ML estimates.

Calculations on SrTeO4 in P21/c with ML-r2SCAN meta-GGA yield a conduction-band polaron mass of 0.91 m_e.